Machine-learning estimates, not calculations

Compound	Functional	Remark	Work of separation [J/m²]
titanium(10-10) deposited on hexagonal molybdenum ditelluride (0001)	ML-predicted r2SCAN+rVV10	this method failed a lab check: work of separation	1.6